Machine-learning estimates, not calculations

| Formula | Symmetry | Case | Theory | Energy barrier for diffusion (excluding formation) [eV] |
|---|---|---|---|---|
| LaAlO3 | R-3c | Cl migration by the interstitial mechanism, rhombohedral, charge +3 | surrogate r2SCAN | 2.04 |